Estimated by a model fitted to DFT

surrogate HSE06 gives the 1NN complex of La at a site normally held by Si with P at a site normally held by C in 4H-SiC a binding energy (positive if they attract) (between neutral defects) of 2.53 eV.
ML-predicted r2SCAN predicts that interstitial germanium diffusion in Y2O3 (Ia-3) (bixbyite, charge +2) has a long-range migration barrier of 1.52 eV.